formula & space group & functional & remark & result \\
\hline
AuSnTe3 & R3m, rhombohedral & ML-r2SCAN+D4 & - & shear modulus μ 12.2 GPa \\
In0.625Al0.3125Ga0.0625Sb/Zn0.125Cd0.875Te on CdTe(001) & - & ML-HSE06 + SOC & this method failed a lab check & valence band lineup (first layer measured from the second layer) 0.59 eV \\